Formula	Symmetry	Functional	Spin splitting Δ_CB [meV]
Cs3HgZn2F9	R3, rhombohedral	ML-r²SCAN+SOC	0